Estimates for ideal, clean interfaces

ML-predicted r2SCAN+rVV10 gives Pnma Pt2Ge3(100) on Pm-3n Mo3Si(111) a separation work of 4.14 J m-2. ML-predicted r2SCAN+rVV10 predicts that Pm-3m PdCu3(110) on Pmmn RuB2(100) has a separation work of 3.63 J m-2. ML-predicted r2SCAN+rVV10 predicts that copper diselenide (010) grown on barium hexafluorogermanate (01-12) (remark: this method failed a lab check: work of separation) has a separation work of 0.3 J m-2. ML-predicted r2SCAN+rVV10 gives scandium (0001)/titanium dioxide (001) (anatase type) (remark: this method failed a lab check: a work of adhesion's change between two substrates) an ideal work of separation (W_sep) of 3.14 J m-2. ML-predicted r2SCAN+rVV10 predicts that iron rhodium (100) grown on copper (110) has a separation work of 3.53 J m-2. ML-predicted r2SCAN+rVV10 predicts that YZn (100) grown on gallium arsenide (110) (remark: this method failed a lab check: work of separation) has a separation work of 2.19 J m-2. ML-predicted r2SCAN+rVV10 predicts that zinc fluoride (100) grown on tin(IV) fluoride (001) has a separation work of 0.23 J m-2. ML-predicted r2SCAN+rVV10 predicts that P4/nmm ZrS(001) on Fd-3m ZnGa2O4(100) (remark: this method failed a lab check: work of separation) has a separation work of 1.93 J m-2. ML-predicted r2SCAN+rVV10 predicts that P4/nmm TaMoN(001) on P42/mnm ZnF2(100) (remark: this method failed a lab check: work of separation) has a separation work of 1.67 J m-2. ML-predicted r2SCAN+rVV10 predicts that CoGa (110) grown on CuAl (001) has a separation work of 2.78 J m-2. ML-predicted r2SCAN+rVV10 gives strontium yttrium oxide (001) grown on phosphorus pentoxide (100) a separation work of 0.69 J m-2. ML-predicted r2SCAN+rVV10 gives F-43m NiMnSb(110) on Pbcn FeAl3Si2(001) a separation work of 2.38 J m-2. ML-predicted r2SCAN+rVV10 gives iron platinum (100) grown on Zr₂Se (100) a separation work of 3.39 J m-2. ML-predicted r2SCAN+rVV10 gives calcium hydride (001) grown on barium telluride (100) a separation work of 0.49 J m-2. ML-predicted r2SCAN+rVV10 predicts that Im-3m Li(110) on P42/mnm MoO2(100) has a separation work of 2.35 J m-2. ML-predicted r2SCAN+rVV10 gives Pm-3m ZrRh3(100) on Cmc21 MoP2(010) a separation work of 4.01 J m-2.